Note: every value here is a machine-learned estimate of the named method's result; none was calculated or measured. Some random noise has been added.

Estimated defect-defect binding energy for an interstitial Nb atom trapped at a vacant O site in wurtzite BeO (remark: all defects neutral) (ML-HSE06): 3.8 eV.
The ML-r2SCAN+rVV10 value of the relaxed work of separation (cost per unit area of detaching the film, with the impurity on the more favourable face) for the Cu3Au(111)/Co2Si-type Ni2Si(101) stack with B at a coverage of 1/4 ML between the layers (remark: this method has passed no lab check, and failed one on pairs that react) is about 3.3 J/m2.
[ML-HSE06] The pair dissociation energy (energy needed to split the neutral pair into isolated neutral defects) for the B_i defect and Zn at a site normally held by Si in adjacent positions in the silicon lattice is 2.2 eV.
Question: For Sn(100) on β-silicon nitride-type Si3N4(0001) with a sheet density of 3.3e14 S atoms per cm² where the two meet (remark: this method failed its lab check), what is the separation energy per unit area (after relaxation, impurity kept on the side that minimizes the energy) in ML-r2SCAN+rVV10? Answer: 0.8 J/m2.
For Na at an interstitial site with the Pt_i defect as its nearest neighbour in ZnO, we find the ML-HSE06 defect-pair binding energy (all species neutral, positive for attraction) to be 1.9 eV.
Within the ML-r2SCAN approximation, the segregation energy per dopant atom for the Ta2Ni (relaxed from COD 1524530)/Ge(001) heterointerface hosting an interstitial Ti atom (remark: an idealized interface) takes the value about -2.5 eV.
For the Mg_Si substitutional defect at the buried interface of amorphous Sc0.6La0.4O1.5-covered Si(001) (remark: an idealized interface; a learned potential made the glass), ML-r2SCAN gives the dopant segregation energy (positive if the dopant prefers the semiconductor interior to every interface site) as -1.6 eV.
ML-r2SCAN+rVV10 relaxed film-substrate work of separation for an overlayer of Ce(111) on delafossite-type PtCoO2(11-20) with Cr at 0.22 monolayer coverage at the buried interface (remark: this method has passed no lab check, and failed one on pairs that react): 5.8 J/m2.
Here the interfacial dopant segregation energy for the PdSi/Si(110) heterointerface hosting substitutional P on the Si site (remark: an idealized interface) is given by ML-r2SCAN as about -1.0 eV.
Density functional theory with ML-HSE06 puts the defect binding energy (pair and separate parts all uncharged, positive means bound) for the first-neighbour pair formed by an interstitial Li atom and the C_Hf substitutional defect in HfO2 (P21/c) at 1.8 eV.
Our ML-HSE06 estimate of the pair dissociation energy (energy needed to split the neutral pair into isolated neutral defects) for one Pd atom in place of a host Si atom and Pd substituting for Si side by side in Si (Fd-3m) is 0.5 eV.
Next is the Se_O substitutional defect and the Ag_i defect side by side in HfZrO4, where ML-HSE06 puts the binding energy (drop in energy from two distant neutral defects to one neutral pair) at 0.5 eV.
The value we adopt for the ML-HSE06 neutral-pair binding energy of the nearest-neighbour configuration of substitutional Y on the Zr site and the Mo_i defect in ZrO2 is 5.03 eV.
ML-HSE06 | the Au-on-Hf substitution and an extra Li atom between lattice sites on neighbouring sites in monoclinic HfO2 | pair binding strength (energy by which the neutral pair lies below its separate neutral constituents) | 4.6 eV
The defect-pair binding energy (all species neutral, positive for attraction) for the nearest-neighbour configuration of one Nb atom in an interstitial position and a single Li atom replacing Ge in SiGe, ordered as zinc blende (the real alloy is random), according to ML-HSE06, is 2.7 eV.
Within ML-r2SCAN, the segregation energy (dopant energy at the best interface site minus that inside the semiconductor) for the Zr5Ge3 (Mn5Si3 type)/Si(001) heterointerface hosting an interstitial O atom (remark: an idealized interface) comes to -0.7 eV.
Next is a pair of adjacent defects in GaAs (F-43m) comprising the Bi-on-Ga substitution and Co at an interstitial site (remark: all defects neutral), where ML-HSE06 puts the pairwise binding energy at 0.7 eV.
Evaluating the relaxed interfacial work of separation for the Ru(0001)/O-ended delafossite-type PdCoO2(0001) interface with 2.1 N atoms per square nanometre (remark: this method has passed no lab check, and failed one on pairs that react) with ML-r2SCAN+rVV10 gives 3.1 J/m2.
